Learned estimates of DFT results for known or invented materials (not simulated directly)

ML-r²SCAN gives the ruthenium platinum antimonide Ru3Pt2Sb (Cmmm, orthorhombic) a predicted band gap of 0.00 eV.
ML-r²SCAN gives Sc2VO4 (P-1) a shear modulus of 82 GPa.
ML-r²SCAN predicts that Th3Ta5Ge5Au4 (Immm) has a formation energy of -0.52 eV per atom.
ML-r²SCAN with HSE06's shift predicts that glassy In0.43Mg0.29W0.15Ga0.13Ox (remark: a learned potential made the glass; this method failed a lab check) has a predicted Tauc gap of 3.58 eV.